Machine-learning estimates, not calculations

crystal	theory	remark	interfacial work of separation [J m⁻²]
Pb(001) bonded to MnP-structured IrSi(011)	estimated r2SCAN+rVV10	this method has passed no lab check, and failed one on pairs that react	1.5
rhombohedral PdCoO2(01-12) on cubic Fe3Al(111)	estimated r2SCAN+rVV10	-	3.17
orthorhombic ZrGe(010) on cubic TbZn(100)	estimated r2SCAN+rVV10	-	2.8
F-43m LiZnN(110) on Pmc21 ScAlN2(010) [wurtzite (10-10)]	estimated r2SCAN+rVV10	-	2.29
Ta(110) bonded to rutile-structured SnO2(101)	estimated r2SCAN+rVV10	this method failed a lab check: a work of adhesion's change between two substrates	5.03
cubic TiRe(111) on cubic AcH2(111)	estimated r2SCAN+rVV10	-	3.15
cubic YRh2(100) on hexagonal LaGa2(10-12)	estimated r2SCAN+rVV10	-	2.74
cubic Cu(111) on trigonal CaSb2O6(11-20)	estimated r2SCAN+rVV10	this method failed a lab check: work of separation	1.85
cubic NbN(100) on tetragonal Ti2N(210)	estimated r2SCAN+rVV10	-	3.39
R-3m PdCoO2(01-12) on Cmcm KCuO2(110)	estimated r2SCAN+rVV10	this method failed a lab check: work of separation	0.52
Fm-3m CoSi2(110) on Fm-3m Pd(100)	estimated r2SCAN+rVV10	-	4.32
rhombohedral KNdS2(0001) on hexagonal Li3P(0001)	estimated r2SCAN+rVV10	-	0.52
P4/mbm Mo3B2(201) on R-3m RbHoO2(10-14)	estimated r2SCAN+rVV10	this method failed a lab check: work of separation	1.18
hexagonal MoC(10-10) on tetragonal YB4(110)	estimated r2SCAN+rVV10	-	4.01
tetragonal BaTiO3(100) on tetragonal Ba2SnO4(001)	estimated r2SCAN+rVV10	-	2.77
orthorhombic Ca3AsN(110) on cubic Si(111)	estimated r2SCAN+rVV10	-	1.69